Estimated by a model fitted to DFT

With ML-estimated r²SCAN+rVV10, we obtain for cubic NdCd (110) deposited on orthorhombic Cu<sub>3</sub>Sn (100) a work of separation W<sub>sep</sub> of 2.1 J m-2.
With ML-estimated r²SCAN+rVV10, we obtain for cubic YIr<sub>2</sub> (100) deposited on monoclinic BiO<sub>2</sub> (100) (remark: this method failed a lab check: work of separation) a work of separation W<sub>sep</sub> of 4.96 J m-2.
With ML-estimated r²SCAN+rVV10, we obtain for tetragonal BaNb<sub>4</sub>O<sub>6</sub> (001) deposited on cubic Ni (111) a work of separation W<sub>sep</sub> of 1.91 J m-2.
With ML-estimated r²SCAN+rVV10, we obtain for a Cu<sub>3</sub>Au (111)/RuO<sub>2</sub> (101) stack (remark: this method has passed no lab check, and failed one on pairs that react) a work of separation W<sub>sep</sub> of 1.88 J m-2.
Calculations on Cmcm HfGe2(010) on P4/nmm TaMoN(001) with ML-estimated r²SCAN+rVV10 yield a work of separation W<sub>sep</sub> of 1.93 J m-2.
With ML-estimated r²SCAN+rVV10, we obtain for cubic TbZn (100) deposited on cubic YPd<sub>3</sub> (100) a work of separation W<sub>sep</sub> of 3.81 J m-2.
With ML-estimated r²SCAN+rVV10, we obtain for orthorhombic Ir<sub>2</sub>Si (001) deposited on hexagonal WS<sub>2</sub> (0001) (remark: this method failed a lab check: work of separation) a work of separation W<sub>sep</sub> of 0.89 J m-2.
With ML-estimated r²SCAN+rVV10, we obtain for trigonal Mg<sub>4</sub>Nb<sub>2</sub>O<sub>9</sub> (0001) deposited on trigonal Ba<sub>5</sub>Nb<sub>4</sub>O<sub>15</sub> (0001) a work of separation W<sub>sep</sub> of 1.53 J m-2.
With ML-estimated r²SCAN+rVV10, we obtain for tetragonal TaP (001) deposited on tetragonal SrWO<sub>4</sub> (001) (remark: this method failed a lab check: work of separation) a work of separation W<sub>sep</sub> of 1.79 J m-2.
Calculations on orthorhombic GdScO<sub>3</sub> (100) deposited on cubic RbCaF<sub>3</sub> (110) with ML-estimated r²SCAN+rVV10 yield a work of separation W<sub>sep</sub> of 1.35 J m-2.
Calculations on a CuPd (110)/LaInO<sub>3</sub> (100) stack with ML-estimated r²SCAN+rVV10 (remark: this method failed a lab check: a work of adhesion's change between two substrates) yield a work of separation W<sub>sep</sub> of 1.49 J m-2.
Calculations on F-43m BeSe(110) on R-3c LaAlO3(10-14) with ML-estimated r²SCAN+rVV10 yield a work of separation W<sub>sep</sub> of 2 J m-2.
With ML-estimated r²SCAN+rVV10, we obtain for cubic PrHg (110) deposited on cubic Fe<sub>4</sub>N (111) a work of separation W<sub>sep</sub> of 2.93 J m-2.
With ML-estimated r²SCAN+rVV10, we obtain for cubic Sr<sub>3</sub>SnO (110) deposited on trigonal Zr<sub>5</sub>Te<sub>6</sub> (11-20) a work of separation W<sub>sep</sub> of 0.89 J m-2.
Calculations on orthorhombic ScGe (001) deposited on tetragonal Mg<sub>2</sub>NF (100) with ML-estimated r²SCAN+rVV10 (remark: this method failed a lab check: work of separation) yield a work of separation W<sub>sep</sub> of 1.42 J m-2.
Calculations on W (110) [Im-3m] deposited on cubic ScSb (100) with ML-estimated r²SCAN+rVV10 yield a work of separation W<sub>sep</sub> of 2.67 J m-2.
Calculations on cubic TbMg (100) deposited on tetragonal V<sub>8</sub>N (110) with ML-estimated r²SCAN+rVV10 yield a work of separation W<sub>sep</sub> of 3.19 J m-2.
Calculations on trigonal Ti<sub>2</sub>O (01-11) deposited on tetragonal KN<sub>3</sub> (112) with ML-estimated r²SCAN+rVV10 (remark: this method failed a lab check: work of separation) yield a work of separation W<sub>sep</sub> of 0.78 J m-2.
With ML-estimated r²SCAN+rVV10, we obtain for tetragonal Mo<sub>5</sub>Si<sub>3</sub> (110) deposited on cubic MgTe<sub>2</sub> (100) (remark: this method failed a lab check: work of separation) a work of separation W<sub>sep</sub> of 2.11 J m-2.
Calculations on TaN (10-10) [P-6m2] deposited on orthorhombic NiFe<sub>2</sub>O<sub>4</sub> (100) [spinel (110)] with ML-estimated r²SCAN+rVV10 (remark: this method failed a lab check: work of separation) yield a work of separation W<sub>sep</sub> of 1.35 J m-2.
Calculations on Pnma PbCl2(101) on Fm-3m MgO(100) with ML-estimated r²SCAN+rVV10 yield a work of separation W<sub>sep</sub> of 0.35 J m-2.
Calculations on hexagonal Ru (10-10) deposited on hexagonal ZrB<sub>2</sub> (0001) with ML-estimated r²SCAN+rVV10 yield a work of separation W<sub>sep</sub> of 5.84 J m-2.
With ML-estimated r²SCAN+rVV10, we obtain for rhombohedral Sr<sub>2</sub>NBr (10-14) deposited on cubic CsPbBr<sub>3</sub> (110) a work of separation W<sub>sep</sub> of 0.5 J m-2.
Calculations on Fm-3m Al(111) on Fd-3m Bi2Ir2O7(100) with ML-estimated r²SCAN+rVV10 yield a work of separation W<sub>sep</sub> of 3.13 J m-2.